Surrogate-model predictions

{"formula": "CoSi(111) (P213) on a VH2(111) (Fm-3m) substrate", "xc": "ML-estimated r²SCAN+rVV10", "interface separation energy [J m⁻²]": 3.29}
{"formula": "Fd-3m YRh2(111) on Pm-3m VRh3(100)", "xc": "ML-estimated r²SCAN+rVV10", "interface separation energy [J m⁻²]": 4.03}
{"formula": "Pnnm CaBr2(010) on I4/mmm PbF4(001)", "xc": "ML-estimated r²SCAN+rVV10", "interface separation energy [J m⁻²]": 0.56}
{"formula": "W(110) (Im-3m) on a LuMg(100) (Pm-3m) substrate", "xc": "ML-estimated r²SCAN+rVV10", "interface separation energy [J m⁻²]": 3.52}
{"formula": "YNi2(111) (Fd-3m) on a Ti3AlN(111) (Pm-3m) substrate", "xc": "ML-estimated r²SCAN+rVV10", "interface separation energy [J m⁻²]": 3.23}
{"formula": "BeO(11-20) (P63mc) on an InP(111)A (F-43m) substrate", "xc": "ML-estimated r²SCAN+rVV10", "interface separation energy [J m⁻²]": 0.41}
{"formula": "Cmcm Pd3Te2(110) on P42/mnm IrO2(110)", "xc": "ML-estimated r²SCAN+rVV10", "interface separation energy [J m⁻²]": 1.86}
{"formula": "MoP(10-11) (P-6m2) on a ZrH2(101) (I4/mmm) substrate", "xc": "ML-estimated r²SCAN+rVV10", "interface separation energy [J m⁻²]": 3.01}